an ML model of the study of adsorption in HSE06 (starting from r2SCAN+rVV10's structures) gives As₃In₄N (102) (space group I-42m) an adsorption energy of O by HSE06 of 1.23 eV.
an ML model of the study of adsorption in HSE06+D4 (starting from r2SCAN+rVV10's structures) predicts that AgHf₂Mn (111) (space group P4/mmm) has an adsorption energy of CO by HSE06+D4 of -2.92 eV.
an ML model of the study of adsorption in HSE06 (starting from r2SCAN's structures) gives magnesium tantalate (110) (space group P4₂/mnm) an adsorption energy of H by HSE06 of -0.36 eV.
ML-RPBE gives the (100) surface of Mg2Mn4Fe6Ag5Pt (space group Fd-3m) an adsorption energy of H by RPBE of -0.23 eV.
ML-RPBE gives Te₄V₃ (10-10) (space group P6₃/m) an adsorption energy of H by RPBE of -0.63 eV.
ML-RPBE predicts that Co₆NiPt (001) (space group P2/m) has an adsorption energy of H by RPBE of -0.31 eV.
an ML model of the study of adsorption in HSE06+D4 (starting from r2SCAN's structures) predicts that AlAu₃Co₃Rh (107) (space group I4/mmm) has an adsorption energy of H by HSE06+D4 of -0.57 eV.
ML-RPBE predicts that Al₂MgSc (112) (space group Cmcm) has an adsorption energy of C by RPBE of 1.90 eV.
an ML model of the study of adsorption in HSE06+D4 (starting from r2SCAN's structures) gives Ir₂MnZn₄ (10-11) (space group R3) an adsorption energy of S by HSE06+D4 of -1.71 eV.
an ML model of the study of adsorption in HSE06+D4 (starting from r2SCAN's structures) predicts that the (11-20) surface of LiHf2NiSn2Ge (space group P63mc) has an adsorption energy of H by HSE06+D4 of -0.91 eV.
ML-r²SCAN predicts that the (2-1-11) surface of La5Ge3 (space group P31m) has an adsorption energy of H by r2SCAN of -1.07 eV.
ML-RPBE predicts that Ge₃Pt₂ (101) (space group P4/nmm) has an adsorption energy of O by RPBE of 0.65 eV.
ML-RPBE predicts that CaNdTe₂ (104) (space group P4/mmm) has an adsorption energy of H by RPBE of 0.26 eV.
ML-RPBE gives AlAs₃Ga₂ (210) (space group Pmn2₁) an adsorption energy of Cl by RPBE of -0.44 eV.
ML-RPBE predicts that stannite-type CuGaS₄Zn₂ (103) has an adsorption energy of OH by RPBE of 0.52 eV.
ML-r²SCAN gives Ca₂Co₂O₅ (210) (space group Pnma) an adsorption energy of H2O by r2SCAN of -1.05 eV.
ML-r²SCAN predicts that F₂₄GaN₇Zr₃₂ (001) (space group P4/mmm) has an adsorption energy of H by r2SCAN of -0.27 eV.
an ML model of the study of adsorption in HSE06 (starting from r2SCAN+rVV10's structures) gives Ba₃BeN₆Sb₂ (001) (space group P2₁) an adsorption energy of S by HSE06 of -0.93 eV.
ML-RPBE predicts that Cu₂InMn₃O₁₁ (111) (space group Pn-3) has an adsorption energy of Cl by RPBE of 0.65 eV.
ML-RPBE predicts that Au₃Sc₂Y (001) (space group P4/mmm) has an adsorption energy of H by RPBE of -0.50 eV.
ML-RPBE gives NbOTe (103) (space group P4/nmm) an adsorption energy of O by RPBE of -0.38 eV.
ML-RPBE predicts that CoGaRuV (110) (space group F-43m) has an adsorption energy of H by RPBE of -0.61 eV.
an ML model of the study of adsorption in HSE06+D4 (starting from r2SCAN's structures) gives MnSc₃Si₃ (001) (space group C2/m) an adsorption energy of OH by HSE06+D4 of -1.98 eV.
ML-r²SCAN gives AsCuZn (410) (space group Pnma) an adsorption energy of H by r2SCAN of 0.03 eV.
an ML model of the study of adsorption in HSE06 (starting from r2SCAN's structures) predicts that the (101) surface of Pd3Ga (space group P4/mbm) has an adsorption energy of CO by HSE06 of -1.75 eV.
an ML model of the study of adsorption in HSE06+D4 (starting from r2SCAN's structures) gives Ba₆Mo₃O₁₈SrZn₂ (100) (space group Fm-3m) an adsorption energy of CO by HSE06+D4 of -0.88 eV.
an ML model of the study of adsorption in HSE06+D4 (starting from r2SCAN's structures) gives Ir₂Mn (001) (space group Cmcm) an adsorption energy of S by HSE06+D4 of -2.47 eV.
ML-RPBE gives LiS₄Si₂ (100) (space group Fd-3m) an adsorption energy of N by RPBE of 1.17 eV.
ML-RPBE gives the (001) surface of PrCo2Ge2 (space group I4/mmm) an adsorption energy of OH by RPBE of -1.32 eV.
ML-RPBE predicts that Hg₃Ni₄ (11-20) (space group P-3m1) has an adsorption energy of C by RPBE of 2.54 eV.
an ML model of the study of adsorption in HSE06+D4 (starting from r2SCAN's structures) gives Nb₅Si₆Ti (100) (space group C2/m) an adsorption energy of S by HSE06+D4 of -2.01 eV.
ML-r²SCAN gives Hf₄Rh₅Sc (110) (space group P4/mmm) an adsorption energy of C by r2SCAN of 1.56 eV.